Output of a DFT surrogate (not first-principles results):

Fm-3m Pt(110)/R-3 ZnTiO3(10-14) Schottky contact
functional: ML-r2SCAN+rVV10 with HSE06 band edges
remark: this method failed a lab check
E_c − E_F at the interface: 1.7 eV